A fitted model's guesses for materials that may not exist (not first-principles results):

In3Fe(PO4)4 (space group Pm)
functional: ML-r²SCAN+U
valence-band hole effective mass: 4 m_e

orthorhombic F3Sr (space group Cmcm)
functional: ML-r2SCAN
valence-band hole effective mass: 5 m_e

orthorhombic BaCuLaTe3 (space group Cmcm)
functional: ML-r²SCAN+rVV10
valence-band hole effective mass: 0.8 m_e

LaMo(PO4)2 (space group R3c)
functional: ML-r²SCAN+U
valence-band hole effective mass: 11 m_e

BiNbO3(O2) (space group C2/c)
functional: ML-r²SCAN+rVV10
valence-band hole effective mass: 2.2 m_e

SrCa6Mg2Te9 (space group Pm)
functional: ML-r²SCAN+rVV10
valence-band hole effective mass: 0.7 m_e

cubic Hf4O12Pd3Pt (space group Im-3)
functional: ML-r2SCAN
valence-band hole effective mass: 5 m_e

triclinic C14H11ScN2O11 (space group P-1)
functional: ML-r²SCAN+rVV10
valence-band hole effective mass: 12 m_e